A fitted model's guesses:

| formula | functional | remark | electron Schottky barrier [eV] |
|---|---|---|---|
| monolayer ZrSe2 on NbC(100) | ML-r2SCAN+rVV10 with HSE06 band edges | this method failed a lab check | 0.23 |
| monolayer PdS<sub>2</sub> contacted by Cr(110) | ML-r2SCAN+rVV10 with HSE06 band edges | this method failed a lab check | 1.13 |
| monolayer MoSi<sub>2</sub>N<sub>4</sub> contacted by Sn(101) | ML-r2SCAN+rVV10 with HSE06 band edges | this method failed a lab check | 0.44 |
| monolayer MoTe2 on Nb2CS2 | ML-r2SCAN+rVV10 with HSE06 band edges | this method failed a lab check | 1.39 |
| monolayer α-In<sub>2</sub>Se<sub>3</sub> (octahedral In down) contacted by ZrSiS | ML-r2SCAN+rVV10 with HSE06 band edges | this method failed a lab check | -0.18 |
| monolayer MoTe2 on Ti3C2Cl2 | ML-r2SCAN+rVV10 with HSE06 band edges | this method failed a lab check | 0.88 |
| monolayer MoSe<sub>2</sub> contacted by Td-MoTe<sub>2</sub> | ML-r2SCAN+rVV10 with HSE06 band edges | this method failed a lab check | 0.94 |
| monolayer BiOBr contacted by TaN(100) | ML-r2SCAN+rVV10 with HSE06 band edges | this method failed a lab check | -0.81 |
| monolayer PtTe<sub>2</sub> contacted by Ti<sub>2</sub>CCl<sub>2</sub> | ML-r2SCAN+rVV10 with HSE06 band edges | this method failed a lab check | 0.76 |
| monolayer PdS<sub>2</sub> contacted by ZrSiTe | ML-r2SCAN+rVV10 with HSE06 band edges | this method failed a lab check | 0.93 |
| monolayer PdS<sub>2</sub> contacted by CoSi<sub>2</sub>(111) | ML-r2SCAN+rVV10 with HSE06 band edges | this method failed a lab check | 0.76 |
| monolayer MoSe<sub>2</sub> contacted by Nb<sub>2</sub>CS<sub>2</sub> | ML-r2SCAN+rVV10 with HSE06 band edges | this method failed a lab check | 1.64 |
| monolayer MoS<sub>2</sub> contacted by Ta(111) | ML-r2SCAN+rVV10 with HSE06 band edges | this method failed a lab check | 0.70 |
| monolayer MoTe<sub>2</sub> contacted by Pt(111) | ML-r2SCAN+rVV10 with HSE06 band edges | this method failed a lab check | 0.85 |
| monolayer MoSi<sub>2</sub>N<sub>4</sub> contacted by VTe<sub>2</sub> | ML-r2SCAN+rVV10 with HSE06 band edges | this method failed a lab check | 1.12 |
| monolayer ZrS<sub>3</sub> contacted by Td-WTe<sub>2</sub> | ML-r2SCAN+rVV10 with HSE06 band edges | this method failed a lab check | 0.20 |
| monolayer WSSe (Se side down) contacted by HfSiS | ML-r2SCAN+rVV10 with HSE06 band edges | this method failed a lab check | 1.48 |
| monolayer GeSe contacted by Co(10-10) | ML-r2SCAN+rVV10 with HSE06 band edges | this method failed a lab check | 0.82 |
| monolayer arsenene contacted by CoSi<sub>2</sub>(111) | ML-r2SCAN+rVV10 with HSE06 band edges | this method failed a lab check | 0.83 |
| monolayer SnSe contacted by Nb(110) | ML-r2SCAN+rVV10 with HSE06 band edges | this method failed a lab check | 0.73 |
| monolayer BiOBr contacted by Ir(111) | ML-r2SCAN+rVV10 with HSE06 band edges | this method failed a lab check | 0.02 |
| monolayer PbI<sub>2</sub> contacted by Rh(111) | ML-r2SCAN+rVV10 with HSE06 band edges | this method failed a lab check | 0.19 |
| monolayer BiOCl contacted by Ti(0001) | ML-r2SCAN+rVV10 with HSE06 band edges | this method failed a lab check | 0.70 |
| monolayer MoSe<sub>2</sub> contacted by Zn(10-10) | ML-r2SCAN+rVV10 with HSE06 band edges | this method failed a lab check | 0.71 |